Within ML-r²SCAN+rVV10 shifted to the HSE06 gap, monoclinic C14H14Au2AgN4 (P21) is found to have an efficiency of an ideal solar cell 0.5 μm thick by direct absorption of 1.8 %.
Within ML-r²SCAN shifted to the HSE06 gap, BaO$_{6}$PdSrTi (F$\bar{4}$3m) is found to have an efficiency of an ideal solar cell 0.5 μm thick by direct absorption of 11.3 %.
Within ML-r²SCAN+rVV10 shifted to the HSE06 gap, Ca$_{2}$Cl$_{9}$CuTa (C2) is found to have an efficiency of an ideal solar cell 0.5 μm thick by direct absorption of 16.0 %.
BaCdMnO$_{5}$ (P$\bar{1}$) was studied in ML-r²SCAN+U shifted to the HSE06 gap, where its efficiency of an ideal solar cell 0.5 μm thick by direct absorption equals 22.7 %.
Within ML-r²SCAN shifted to the HSE06 gap, Al$_{6}$Ba$_{4}$CrO$_{16}$ (I$\bar{4}$) is found to have an efficiency of an ideal solar cell 0.5 μm thick by direct absorption of 0.2 %.
Within ML-r²SCAN shifted to the HSE06 gap, CaGeMg$_{3}$MoO$_{12}$Y$_{2}$ (Cc) is found to have an efficiency of an ideal solar cell 0.5 μm thick by direct absorption of 0.1 %.
Within ML-r²SCAN+U+rVV10 shifted to the HSE06 gap, F$_{6}$SeTi (P$\bar{1}$) is found to have an efficiency of an ideal solar cell 0.5 μm thick by direct absorption of 0.0 %.
LiPbCl3 (Cmcm) was studied in ML-r²SCAN+rVV10 shifted to the HSE06 gap, where its efficiency of an ideal solar cell 0.5 μm thick by direct absorption equals 0.0 %.